ML-r2SCAN+rVV10 gives the In(110)/cubic GeTe(110) interface (remark: this method failed a lab check) a W_sep of 0.74 J/m2. ML-r2SCAN+rVV10 gives the PtIn2(111)/HfB12(111) interface (remark: this method failed a lab check) a W_sep of 2.30 J/m2. ML-r2SCAN+rVV10 gives P-3m1 CaCd2P2(0001) on I-42d CuInSe2(103) (remark: this method failed a lab check) a W_sep of 0.78 J/m2. ML-r2SCAN+rVV10 predicts that I4/mmm WSi2(110) on P-3m1 Li2CeN2(0001) (remark: this method failed a lab check) has a W_sep of 1.33 J/m2. ML-r2SCAN+rVV10 predicts that the Bi2SiO5(100)/CaTe(100) interface (remark: this method failed a lab check) has a W_sep of 1.00 J/m2. ML-r2SCAN+rVV10 predicts that the SrS(100)/Cs2PbCl6(110) interface (remark: this method failed a lab check) has a W_sep of 0.36 J/m2. ML-r2SCAN+rVV10 gives P63/mmc Ti(10-10) on I4/mcm Co2B(101) (remark: this method failed a lab check) a W_sep of 5.57 J/m2. ML-r2SCAN+rVV10 predicts that the MoSi2(101)/SnO2(110) interface (remark: this method failed a lab check) has a W_sep of 1.84 J/m2. ML-r2SCAN+rVV10 gives P63mc MoN(11-20) on I-42m Cu2CdSnTe4(101) (remark: this method failed a lab check) a W_sep of 1.72 J/m2. ML-r2SCAN+rVV10 predicts that the BaNbO3(111)/MoSe2(0001) interface (remark: this method failed a lab check) has a W_sep of 1.43 J/m2. ML-r2SCAN+rVV10 predicts that Im-3m Li(110) on I-42d SiO2(100), fit 2 (remark: this method failed a lab check) has a W_sep of 2.87 J/m2. ML-r2SCAN+rVV10 gives the cubic CdS(110)/Pd2OIF(010) [Cmme] interface, fit 3 (remark: this method failed a lab check) a W_sep of 0.47 J/m2. ML-r2SCAN+rVV10 gives the cubic ZrO2(111)/CaO2(001) interface (remark: this method failed a lab check) a W_sep of 0.75 J/m2. ML-r2SCAN+rVV10 predicts that the Cu3TaS4(100)/Cu3Au(110) interface (remark: this method failed a lab check) has a W_sep of 1.49 J/m2. ML-r2SCAN+rVV10 gives the LiF(100)/monoclinic ZrO2(110) interface (remark: this method failed a lab check) a W_sep of 0.76 J/m2. ML-r2SCAN+rVV10 gives the CdCN2(01-12)/Si2N2O(010) interface (remark: this method failed a lab check) a W_sep of 1.72 J/m2. ML-r2SCAN+rVV10 predicts that F-43m YPtSb(110) on R-3m NiBr2(0001) (remark: this method failed a lab check) has a W_sep of 0.61 J/m2. ML-r2SCAN+rVV10 predicts that the CaCrO4(100)/GeSb2Te4(0001) interface (remark: this method failed a lab check) has a W_sep of 0.25 J/m2. ML-r2SCAN+rVV10 predicts that the Pt6Si5(001)/BaPdS2(110) interface (remark: this method failed a lab check) has a W_sep of 1.27 J/m2. ML-r2SCAN+rVV10 gives the PtGe(101)/Ta4AlC3(0001) interface (remark: this method failed a lab check) a W_sep of 4.07 J/m2. ML-r2SCAN+rVV10 predicts that the Pd16S7(110)/AlAs(110) interface, fit 2 (remark: this method failed a lab check) has a W_sep of 1.94 J/m2. ML-r2SCAN+rVV10 gives the TaSi2(0001)/MoSe2(0001) interface (remark: this method failed a lab check) a W_sep of 0.83 J/m2. ML-r2SCAN+rVV10 gives the ZrS(001)/BaMoO4(001) interface (remark: this method failed a lab check) a W_sep of 0.69 J/m2. ML-r2SCAN+rVV10 gives the CaI2(0001)/hexagonal MoTe2(0001) interface (remark: this method failed a lab check) a W_sep of 0.21 J/m2. ML-r2SCAN+rVV10 gives the RuO2(110)/BaSe(100) interface (remark: this method failed a lab check) a W_sep of 0.95 J/m2. ML-r2SCAN+rVV10 predicts that the Na(110)/NiS(11-20) interface (remark: this method failed a lab check) has a W_sep of 1.71 J/m2. ML-r2SCAN+rVV10 gives P-3m1 TiTe2(0001) on R-3c Al2O3(01-12), fit 3 (remark: this method failed a lab check) a W_sep of 0.39 J/m2. ML-r2SCAN+rVV10 predicts that the IrF3(0001)/PbS(111) interface, fit 2 (remark: this method failed a lab check) has a W_sep of 2.12 J/m2. ML-r2SCAN+rVV10 predicts that the GaF3(10-14)/InP(110) interface (remark: this method failed a lab check) has a W_sep of 0.96 J/m2. ML-r2SCAN+rVV10 gives the cubic C(111)/ThO2(111) interface (remark: this method failed a lab check) a W_sep of 2.12 J/m2. ML-r2SCAN+rVV10 gives the Pt(111)/Sr3As4(110) interface (remark: this method failed a lab check) a W_sep of 2.31 J/m2. ML-r2SCAN+rVV10 gives the InGaN2(100) [wurtzite (11-20)]/InP(110) interface (remark: this method failed a lab check) a W_sep of 1.28 J/m2.